amorphous Si64Al31Zr5 oxynitride with 26% N; ML-DFT-r2SCAN (remark: a learned potential made the glass); predicted gap with tail states: 3.07 eV
amorphous Ge41Se59; ML-DFT-HSE06 (remark: a learned potential made the glass); predicted gap without tail states: 2.05 eV